Estimates, from a fitted model

For each compound: ML-estimated bandgap [electron-volts]; ML-estimated Young modulus [gigapascals]; ML-estimated low-frequency dielectric constant
Dy2CuO3.44Se0.56, 1.93 140 14.5
Sb1.9As0.1S3, 1.71 38 77
Cs2PbI6, 1.69 14 9.5
ClRhAs, 1.34 110 14.9
Ca3Ti2Si2.55Pb0.45O12, 3.15 200 51
CuAl0.45Te2Ga0.55, 1.55 64 10.9
Ba5Ca6TaN9, 1.81 80 23.0
Be0.07Zn0.93O, 3.44 130 8.3
K2PtS1.95O0.05 (space group Immm), 1.80 51 8.8
CdCo3(GeO4)2 (space group No. 62), 2.87 120 9.6
Co0.05Mn0.95O2, 1.05 220 21.9
Na3As0.99Sb0.01, 1.02 35 12.2
AgAlSiS1.2O2.8, 4.10 74 6.6
AlSb0.51As0.49, 1.68 90 11.2
In5C3N, 0.89 130 23.1
CoTa1.6Sb0.4O6, 2.96 220 24.8